β-Al0.5In0.25Ga1.25O3/β-Al0.5In0.5GaO3 on β-Al0.75In0.5Ga0.75O3(010) by an ML model of a dielectric-dependent hybrid+SOC (remark: this method failed a lab check) → valence band offset ΔE_v (positive if lower in the second layer) -0.08 eV
LaScO₃/KSb₀.₅Nb₀.₅O₃ heterojunction on CaSnO₃(001) by an ML model of a dielectric-dependent hybrid+SOC (remark: this method failed a lab check) → valence band offset ΔE_v (positive if lower in the second layer) 0.44 eV
PbTiO₃/PbTi₀.₇₅Hf₀.₂₅O₃ heterojunction on KNbO₃(001) by an ML model of a dielectric-dependent hybrid+SOC (remark: this method failed a lab check) → valence band offset ΔE_v (positive if lower in the second layer) 0.11 eV
LaSc₀.₂₅Ga₀.₇₅O₃/LaAlO₃ heterojunction on LaAlO₃(001) by an ML model of a dielectric-dependent hybrid+SOC (remark: this method failed a lab check) → valence band offset ΔE_v (positive if lower in the second layer) 0.06 eV
β-Al1.25In0.5Ga0.25O3/β-Ga2O3 on β-Al0.5In0.25Ga1.25O3(−201) by an ML model of a dielectric-dependent hybrid+SOC (remark: this method failed a lab check) → valence band offset ΔE_v (positive if lower in the second layer) 0.07 eV
β-Ga₁.₂₅Al₀.₇₅O₃/β-Al₁.₂₅In₀.₂₅Ga₀.₅O₃ heterojunction on β-Al₀.₅Ga₁.₅O₃(010) by an ML model of a dielectric-dependent hybrid+SOC (remark: this method failed a lab check) → valence band offset ΔE_v (positive if lower in the second layer) 0.16 eV
Bi₀.₅La₀.₅LuO₃/La₀.₅Bi₀.₅In₀.₅Lu₀.₅O₃ heterojunction on Ba₀.₅Sr₀.₅Zr₀.₇₅Hf₀.₂₅O₃(001) by an ML model of a dielectric-dependent hybrid+SOC (remark: this method failed a lab check) → valence band offset ΔE_v (positive if lower in the second layer) 0.11 eV
KNb₀.₅Ta₀.₅O₃/KNb₀.₇₅Ta₀.₂₅O₃ heterojunction on Ba₀.₅Pb₀.₅Hf₀.₂₅Ti₀.₇₅O₃(001) by an ML model of a dielectric-dependent hybrid+SOC (remark: this method failed a lab check) → valence band offset ΔE_v (positive if lower in the second layer) -0.05 eV
SrZr0.25Hf0.75O3/Ba0.5Ca0.5Sn0.75Ti0.25O3 on PbHf0.25Ti0.75O3(001) by an ML model of a dielectric-dependent hybrid+SOC (remark: this method failed a lab check) → valence band offset ΔE_v (positive if lower in the second layer) 0.11 eV
β-Al0.25Ga1.75O3/β-Al0.75In0.5Ga0.75O3 on β-Al0.25Ga1.75O3(−201) by an ML model of a dielectric-dependent hybrid+SOC (remark: this method failed a lab check) → valence band offset ΔE_v (positive if lower in the second layer) -0.34 eV
YScO₃/CaHfO₃ heterojunction on AgNbO₃(001) by an ML model of a dielectric-dependent hybrid+SOC (remark: this method failed a lab check) → valence band offset ΔE_v (positive if lower in the second layer) 0.52 eV
Ag₀.₅K₀.₅TaO₃/Ca₀.₅Ba₀.₅TiO₃ heterojunction on PbZr₀.₂₅Hf₀.₇₅O₃(001) by an ML model of a dielectric-dependent hybrid+SOC (remark: this method failed a lab check) → valence band offset ΔE_v (positive if lower in the second layer) -0.04 eV
PbTiO₃/Ca₀.₅Sr₀.₅TiO₃ heterojunction on YInO₃(001) by an ML model of a dielectric-dependent hybrid+SOC (remark: this method failed a lab check) → valence band offset ΔE_v (positive if lower in the second layer) 0.89 eV
LaSc₀.₂₅Ga₀.₇₅O₃/PbGe₀.₇₅Hf₀.₂₅O₃ heterojunction on La₀.₅Y₀.₅ScO₃(001) by an ML model of a dielectric-dependent hybrid+SOC (remark: this method failed a lab check) → valence band offset ΔE_v (positive if lower in the second layer) -0.87 eV
AgNb₀.₇₅Ta₀.₂₅O₃/BaGeO₃ heterojunction on NaNbO₃(001) by an ML model of a dielectric-dependent hybrid+SOC (remark: this method failed a lab check) → valence band offset ΔE_v (positive if lower in the second layer) 0.68 eV
BaTiO₃/NaSb₀.₅Ta₀.₅O₃ heterojunction on K₀.₅Ag₀.₅Ta₀.₂₅Nb₀.₇₅O₃(001) by an ML model of a dielectric-dependent hybrid+SOC (remark: this method failed a lab check) → valence band offset ΔE_v (positive if lower in the second layer) 0.79 eV
β-Al₀.₇₅In₀.₅Ga₀.₇₅O₃/β-AlGa₀.₇₅In₀.₂₅O₃ heterojunction on β-Al₁.₂₅In₀.₅Ga₀.₂₅O₃(010) by an ML model of a dielectric-dependent hybrid+SOC (remark: this method failed a lab check) → valence band offset ΔE_v (positive if lower in the second layer) 0.11 eV
PbHfO₃/PbSn₀.₂₅Hf₀.₇₅O₃ heterojunction on SrTiO₃(001) by an ML model of a dielectric-dependent hybrid+SOC (remark: this method failed a lab check) → valence band offset ΔE_v (positive if lower in the second layer) 0.19 eV
PbHfO₃/Ba₀.₅Sr₀.₅Sn₀.₂₅Ti₀.₇₅O₃ heterojunction on PrScO₃(001) by an ML model of a dielectric-dependent hybrid+SOC (remark: this method failed a lab check) → valence band offset ΔE_v (positive if lower in the second layer) 0.76 eV
KTaO3/NaNbO3 on BaSn0.5Ti0.5O3(001) by an ML model of a dielectric-dependent hybrid+SOC (remark: this method failed a lab check) → valence band offset ΔE_v (positive if lower in the second layer) -0.19 eV
LaSc₀.₇₅Ga₀.₂₅O₃/BaSn₀.₂₅Zr₀.₇₅O₃ heterojunction on SrHfO₃(001) by an ML model of a dielectric-dependent hybrid+SOC (remark: this method failed a lab check) → valence band offset ΔE_v (positive if lower in the second layer) 0.48 eV
BaTi₀.₇₅Hf₀.₂₅O₃/KNb₀.₂₅Ta₀.₇₅O₃ heterojunction on PbTiO₃(001) by an ML model of a dielectric-dependent hybrid+SOC (remark: this method failed a lab check) → valence band offset ΔE_v (positive if lower in the second layer) 0.17 eV
BaSnO₃/SrZrO₃ heterojunction on LSAT(001) by an ML model of a dielectric-dependent hybrid+SOC (remark: this method failed a lab check) → valence band offset ΔE_v (positive if lower in the second layer) -0.26 eV
Pb₀.₅Sr₀.₅TiO₃/YIn₀.₅Ga₀.₅O₃ heterojunction on KTa₀.₅Nb₀.₅O₃(001) by an ML model of a dielectric-dependent hybrid+SOC (remark: this method failed a lab check) → valence band offset ΔE_v (positive if lower in the second layer) 1.11 eV
CaZrO₃/Ba₀.₅Sr₀.₅Sn₀.₇₅Ge₀.₂₅O₃ heterojunction on SrZrO₃(001) by an ML model of a dielectric-dependent hybrid+SOC (remark: this method failed a lab check) → valence band offset ΔE_v (positive if lower in the second layer) -0.09 eV
SrZr0.5Ti0.5O3/SrHfO3 on PbSnO3(001) by an ML model of a dielectric-dependent hybrid+SOC (remark: this method failed a lab check) → valence band offset ΔE_v (positive if lower in the second layer) 0.35 eV
β-Ga₀.₇₅Al₁.₂₅O₃/β-Ga₂O₃ heterojunction on β-Al₀.₅In₀.₂₅Ga₁.₂₅O₃(−201) by an ML model of a dielectric-dependent hybrid+SOC (remark: this method failed a lab check) → valence band offset ΔE_v (positive if lower in the second layer) -0.25 eV
PbGe₀.₇₅Hf₀.₂₅O₃/PbHfO₃ heterojunction on KTaO₃(001) by an ML model of a dielectric-dependent hybrid+SOC (remark: this method failed a lab check) → valence band offset ΔE_v (positive if lower in the second layer) -0.01 eV
β-Al0.25In0.25Ga1.5O3/β-AlGaO3 on β-Al0.5Ga1.5O3(010) by an ML model of a dielectric-dependent hybrid+SOC (remark: this method failed a lab check) → valence band offset ΔE_v (positive if lower in the second layer) 0.04 eV
Ca0.5Pb0.5Zr0.25Hf0.75O3/La0.5Bi0.5Sc0.5Lu0.5O3 on SrZrO3(001) by an ML model of a dielectric-dependent hybrid+SOC (remark: this method failed a lab check) → valence band offset ΔE_v (positive if lower in the second layer) 0.20 eV
PbTiO₃/LaScO₃ heterojunction on SrSnO₃(001) by an ML model of a dielectric-dependent hybrid+SOC (remark: this method failed a lab check) → valence band offset ΔE_v (positive if lower in the second layer) 1.11 eV
AgSbO₃/NaSbO₃ heterojunction on KNbO₃(001) by an ML model of a dielectric-dependent hybrid+SOC (remark: this method failed a lab check) → valence band offset ΔE_v (positive if lower in the second layer) 1.20 eV